| crystal | space group | case | method | result |
|---|---|---|---|---|
| KGaH4(010) surface | #63 | from the bulk band edges | ML-r2SCAN | ionization potential (IP) 6.57 eV |
| NbNi2B2 | #12 | - | ML-r2SCAN | modulus of rigidity (G) 124 GPa |